{"formula": "monoclinic InGa2RhO6", "sg": "C2/c", "xc": "ML-r2SCAN", "Debye temperature Θ_D based on the mean phonon frequency ⟨ω⟩ [K]": 729}
{"formula": "tetragonal Sr2La4In4Fe4Pt5", "sg": "P4/mbm", "xc": "ML-r2SCAN", "interband part of Im ε(ω) at a photon energy of 0.75 eV": 44.0}